Learned estimates of DFT results for real and hypothetical materials (not calculations):

1. W(110)–valentinite-structured Sb₂O₃(100) interface: ML-r²SCAN+rVV10 with HSE06 band edges n-type SBH 1.2 eV
2. InGaAs (In fraction 0.9375)/AlSb, coherently strained to (001)-oriented InP: ML-HSE06+SOC (remark: this method failed a lab check) ΔE_c (second layer relative to the first layer) 1.0 eV
3. TaRh3 on Ga2AsSb(001): ML-r²SCAN with HSE06 band edges (remark: this method failed a lab check) n-type SBH 0.2 eV
4. NbB on Ge(111): ML-r²SCAN with HSE06 band edges (remark: this method failed a lab check) n-type SBH 0.6 eV
5. 2L-Ta₂NiSe₆: ML-r²SCAN+rVV10 (remark: this method failed a lab check) interlayer separation energy 0.34 J/m²
6. LaMg₅Cu₄Si₂Pd₆ in P6/mmm: ML-r2SCAN predicted energy gap 0.0 eV
7. ordered Zr₀.₂₅Hf₀.₇₅Al in P4/mmm: ML-r2SCAN Drude plasma energy ħΩ_p 4.6 eV
8. Li₄CrTaO₆ in C2: ML-r²SCAN+U and HSE06 static dielectric constant ε_0 20
9. a-Ta–Zr–Ga–O (15.9 at.% Ta, 12.8 at.% Zr, 2.5 at.% Ga and 68.9 at.% O): ML-r2SCAN (remark: a learned potential made the glass) static dielectric constant ε_0 20
10. Bi₃Sb₃Te₄Se₂S₂O in Ama2: ML-HSE06 predicted energy gap 0.6 eV
11. PtSn₂/AlGaSb₂(001) contact: ML-r2SCAN interface energy 0.5 J/m²
12. KMg₆CdBi₃Te₃ in R3: ML-HSE06 predicted energy gap 1.4 eV
13. Sr₄TiN₄ in P-1, temperature: 300 K: ML-r2SCAN isotopically pure lattice thermal conductivity 2.5 W/mK
14. R-3m RbLuO2(0001) on R-3m RbTmS2(0001): ML-r²SCAN+rVV10 with HSE06 band edges (remark: 4f levels left out) ΔE_v (film relative to the substrate) -0.4 eV
15. LaSc2N3 in P1, at 300 K: ML-r2SCAN isotopically pure lattice thermal conductivity 4 W/mK
16. Pt2Ge on Si(001): ML-r²SCAN with HSE06 band edges (remark: this method failed a lab check) n-type SBH 0.7 eV
17. Zr₄Pd₃Al₁₆ in P4/mmm, (110) slab: ML-r2SCAN E_surf 1.4 J/m²
18. a-SiO₂/a-HfO₂ interface with Cs–Dy oxide interlayer (cation ratio 75:25): ML-r2SCAN (remark: a learned potential made the glass; this method failed a lab check; the HfO2 is largely crystalline) V_t shift -1.77 V
19. CaSi on ZnO(0001): ML-r2SCAN interface energy -3.5 J/m²
20. NbIr₃/GaAs(001) contact: ML-r2SCAN interface energy 1.3 J/m²
21. Au5Si2Se7 in Cc, neutral Si vacancy, Si-rich: ML-r2SCAN formation energy 2.3 eV
22. GaAsP (P fraction 0.5)/Zn₀.₅Mg₀.₅S₀.₈₇₅Se₀.₁₂₅, coherently strained to (001)-oriented GaP: ML-HSE06+SOC (remark: this method failed a lab check) ΔE_c (second layer relative to the first layer) 0.0 eV
23. Mg₄Zn₃O₇ in C2/m: ML-HSE06, on the structure from B3LYP high-frequency dielectric constant (HSE06) 3.5
24. a-B–Na–Ge–Si–O (17.4 at.% B, 17 at.% Na, 5.4 at.% Ge, 4.9 at.% Si and 55.3 at.% O): ML-r2SCAN (remark: a learned potential made the glass) static dielectric constant ε_0 5.7